| Crystal | Symmetry | Case | Method | Result |
|---|---|---|---|---|
| HgSe₄SiSr | Ama2 | - | ML-r2SCAN | r2SCAN-BTE orientationally averaged lattice thermal conductivity at room temperature in the isotopically pure limit 0.6 W m-1 K-1 |
| B₇C₆N₇ | R3m | at 300 K | ML-r2SCAN | κ_lat without phonon-isotope scattering 242 W m-1 K-1 |
| H₂MnO₂ | P3̄m1 | at 300 K | ML-r2SCAN+U | κ_lat without phonon-isotope scattering 9 W m-1 K-1 |
| Na₂SnTe₄Zn | I4̄ | - | ML-r2SCAN+rVV10 | r2SCAN-BTE orientationally averaged lattice thermal conductivity at room temperature in the isotopically pure limit 0.7 W m-1 K-1 |